Machine-learning estimates, not calculations

| Compound | Functional | Remark | Interfacial work of separation [J/m^2] |
|---|---|---|---|
| CoGe₂(110)/Rh(111) interface | surrogate r2SCAN+rVV10 | - | 3.96 |
| LuN(100)/BaMg₂Sb₂(0001) interface | surrogate r2SCAN+rVV10 | - | 0.97 |
| RuAs₂(010)/CaAl₄O₇(100) interface | surrogate r2SCAN+rVV10 | - | 0.79 |
| Ho(101̄0)/Fe₄N(110) interface | surrogate r2SCAN+rVV10 | - | 3.46 |
| Ru(0001)/BeO₂H₂(101) interface | surrogate r2SCAN+rVV10 | this method failed a lab check: work of separation | 0.64 |
| SrCN₂(011̄2)/Sb₂Se₃(101) interface | surrogate r2SCAN+rVV10 | - | 0.33 |
| VB(010)/IrGe(001) interface | surrogate r2SCAN+rVV10 | - | 4.65 |
| CuBS₂(101)/B₆O(011̄2) interface | surrogate r2SCAN+rVV10 | - | 1.82 |
| YGe(010)/cubic ZnS(110) interface | surrogate r2SCAN+rVV10 | this method failed a lab check: work of separation | 1.15 |
| RbO(011)/CaNb₂O₄(010) interface | surrogate r2SCAN+rVV10 | - | 1.25 |
| AlAsO₄(011̄2)/Tm₂O₃(110) interface | surrogate r2SCAN+rVV10 | - | 1.74 |
| TaO₂(100)/β-W(110) interface | surrogate r2SCAN+rVV10 | - | 2.37 |
| ZrGe(001)/RbO(011) interface | surrogate r2SCAN+rVV10 | this method failed a lab check: work of separation | 0.7 |
| Ti₈C₅(011̄5)/Ta₅B₆(010) interface | surrogate r2SCAN+rVV10 | - | 4.52 |
| AlB₂(0001)/MoSe₂(0001) interface | surrogate r2SCAN+rVV10 | this method failed a lab check: work of separation | 0.38 |
| Ir₂P(111)/MgO(100) interface | surrogate r2SCAN+rVV10 | this method failed a lab check: work of separation | 0.77 |
| HoTl(110)/rhombohedral LaAlO₃(101̄4) interface | surrogate r2SCAN+rVV10 | this method failed a lab check: work of separation | 2.08 |
| TaN(101̄0) [P6̄m2]/Ar(100) interface | surrogate r2SCAN+rVV10 | this method failed a lab check: work of separation | 0.19 |
| R-3c AlF3(0001) on Pnma SrCaSi(001) | surrogate r2SCAN+rVV10 | - | 1.61 |
| Ag₃PS₄(100)/InSb(100) interface | surrogate r2SCAN+rVV10 | - | 0.94 |
| Pm-3m Ti3AlC(100) on Fm-3m ScAs(100) | surrogate r2SCAN+rVV10 | - | 2.05 |
| Li₂O(111)/AlSb(100) interface | surrogate r2SCAN+rVV10 | - | 0.5 |
| V₃B₂(201)/CuAl(001) interface | surrogate r2SCAN+rVV10 | - | 3.67 |
| Pt₂B(0001)/LiTa₃O₈(110) interface | surrogate r2SCAN+rVV10 | this method failed a lab check: work of separation | 0.82 |
| Os(0001)/Na(100) interface | surrogate r2SCAN+rVV10 | - | 1.72 |
| P4/nmm LaOF(001) on P-3m1 SrZn2As2(10-11) | surrogate r2SCAN+rVV10 | - | 0.9 |
| YPt₂(111)/Ir(111) interface | surrogate r2SCAN+rVV10 | - | 4.34 |
| Tc(0001)/Nb₃Au(110) interface | surrogate r2SCAN+rVV10 | - | 4.91 |
| TiSi₂(001) [Fddd]/LaRh(010) interface | surrogate r2SCAN+rVV10 | - | 2.29 |
| NbRh₃(100)/cubic SrZrO₃(100) interface | surrogate r2SCAN+rVV10 | this method failed a lab check: work of separation | 1.93 |
| Ir(001)/LaAlO₃(101̄0) (rhombohedral perovskite structure) interface | surrogate r2SCAN+rVV10 | this method failed a lab check: a work of adhesion's change between two substrates | 1.42 |
| rhombohedral Al₂O₃(011̄2)/MgNb₂O₆(010) interface | surrogate r2SCAN+rVV10 | - | 2.55 |